Crystal & Space group & Functional & Electron effective mass [m_e] \\
\hline
monoclinic radium sodium lanthanum phosphide (Ra$_{3}$Na$_{6}$LaP$_{11}$) & P2$_{1}$ & ML-r2SCAN & 0.93 \\
monoclinic barium cobalt ruthenium oxide (Ba$_{3}$Co$_{2}$RuO$_{9}$) & Cm & ML-r2SCAN+U+rVV10 & 19.1 \\